A fitted model's guesses for possibly hypothetical materials

formula; symmetry; case; theory; remark; result
K2H7P3O9; P-1; evaluated at temperature T = 300 K; ML-DFT-r2SCAN; -; isotopically pure lattice thermal conductivity 0.8 W m⁻¹ K⁻¹
I4/m Nb5Te4(100) on P63/mmc GaS(0001); -; -; ML-r2SCAN+rVV10 with HSE06 band edges; this method failed a lab check; n-type SBH 0.5 eV
Sc4C2SbTe; P-6m2; -; ML-DFT-r2SCAN; -; bulk modulus B0 105 GPa
interface between FePt and InAs(001); -; -; ML-r2SCAN with HSE06 band edges; this method failed a lab check; n-type SBH -0.3 eV
La10Ni7O22(010); Cmmm; -; ML-r2SCAN+U+rVV10; -; surface energy 1.2 J m⁻²
K2CdTiTe4; I-42m; -; ML-r2SCANh; -; static dielectric constant ε0 11
K0.5Na0.5SbO3/PbHfO3 heterojunction, pseudomorphic on KTaO3(001); -; -; an ML model of a dielectric-dependent hybrid + spin-orbit coupling; this method failed a lab check; conduction band lineup (PbHfO3 measured from K0.5Na0.5SbO3) 2.4 eV
Sc2Ti3O9; P21; -; ML-DFT-HSE06; -; predicted VBM–CBM gap 4.2 eV